Estimated by a model fitted to DFT

compound; method; remark; work of separation [J/m²]
Pm-3m ZrRu(110) on I-42m Cu2CdSnTe4(101); ML-estimated r²SCAN+rVV10; this method failed a lab check: work of separation; 2.42